These calculated values have been blurred a little, so none is exact.

We report the approximate r2SCAN binding energy of the complex for P_S′ + Re_Mo^{•} -> (P_S–Re_Mo)^{×} (positive if bound) for phosphorus replacing sulfur complexed with rhenium replacing molybdenum in 2H-MoS2 (remark: the donor level of Re_Mo is probably too deep) as about 0.92 eV.
The short answer is that the approximate r2SCAN+rVV10 with HSE06 band edges CBO (La2Zr2O7 relative to InNbO4) for monoclinic InNbO4 (110) with a cubic La2Zr2O7 (110) overlayer is about 0.99 eV.
Approximate HSE06 with spin–orbit coupling segregation energy with respect to a bulk site for the P-doped a-Ti0.50(Si,Ge)0.50 contact on Si0.5Ge0.5 (sample 11, dopant on Si site 1 in the film, next to 2 Ge + 2 Si): about -1.2 eV.
System: P63mc CdSe(10-10) on P-3m1 Mg3Sb2(10-11); functional: approximate r2SCAN+rVV10; interface separation energy: 0.40 J/m^2.
If approximate HSE06 is used for carbon replacing nitrogen complexed with an interstitial lithium atom in GaN, the resulting binding energy of the complex for neutral defects (positive if bound) is 3.32 eV.
